Machine-learning estimates, not calculations

formula & method & work of interfacial separation [J/m²] \\
\hline
Pm$\bar{3}$n V$_3$Ge(100) on Fm$\bar{3}$m Co(100) & ML-predicted r2SCAN+rVV10 & 4.82 \\